Output of a DFT surrogate:

When monolayer GaSe on a 1T-TaS₂ electrode is calculated with ML-r²SCAN+rVV10 with HSE06 band edges (remark: this method failed a lab check), the n-type SBH is 1.79 eV.

When monolayer MoTe₂ on a Mo(110) electrode is calculated with ML-r²SCAN+rVV10 with HSE06 band edges (remark: this method failed a lab check), the n-type SBH is 0.65 eV.

When monolayer antimonene on PtTe is calculated with ML-r²SCAN+rVV10 with HSE06 band edges (remark: this method failed a lab check), the n-type SBH is 1.11 eV.

When monolayer BiOI on a Ta(111) electrode is calculated with ML-r²SCAN+rVV10 with HSE06 band edges (remark: this method failed a lab check), the n-type SBH is -0.69 eV.

We ran ML-r²SCAN+rVV10 with HSE06 band edges on monolayer GeS on a NbN(100) electrode (remark: this method failed a lab check) and found that its n-type SBH is 0.57 eV.

When monolayer ZrSe2 on Ag(100) is calculated with ML-r²SCAN+rVV10 with HSE06 band edges (remark: this method failed a lab check), the n-type SBH is 0.23 eV.

We ran ML-r²SCAN+rVV10 with HSE06 band edges on monolayer WSi₂N₄ on a Ru(0001) electrode (remark: this method failed a lab check) and found that its n-type SBH is 0.99 eV.

We ran ML-r²SCAN+rVV10 with HSE06 band edges on monolayer MoSi₂N₄ on an Al(100) electrode (remark: this method failed a lab check) and found that its n-type SBH is 0.65 eV.

When monolayer PtSe₂ on a Cd(101̄0) electrode is calculated with ML-r²SCAN+rVV10 with HSE06 band edges (remark: this method failed a lab check), the n-type SBH is 0.68 eV.

We ran ML-r²SCAN+rVV10 with HSE06 band edges on monolayer GaSe on a Ta₂Se electrode (remark: this method failed a lab check) and found that its n-type SBH is 0.50 eV.

We ran ML-r²SCAN+rVV10 with HSE06 band edges on monolayer MoTe₂ on a CoSi₂(111) electrode (remark: this method failed a lab check) and found that its n-type SBH is 1.08 eV.

When monolayer InSe on a NiTe₂ electrode is calculated with ML-r²SCAN+rVV10 with HSE06 band edges (remark: this method failed a lab check), the n-type SBH is 0.55 eV.

We ran ML-r²SCAN+rVV10 with HSE06 band edges on monolayer ZrS3 on Pb(111) (remark: this method failed a lab check) and found that its n-type SBH is 0.06 eV.

We ran ML-r²SCAN+rVV10 with HSE06 band edges on monolayer PtS₂ on a VSe₂ electrode (remark: this method failed a lab check) and found that its n-type SBH is 0.94 eV.

When monolayer SnSe on a TiN(100) electrode is calculated with ML-r²SCAN+rVV10 with HSE06 band edges (remark: this method failed a lab check), the n-type SBH is 0.09 eV.

We ran ML-r²SCAN+rVV10 with HSE06 band edges on monolayer InSe on a Rh(100) electrode (remark: this method failed a lab check) and found that its n-type SBH is 0.70 eV.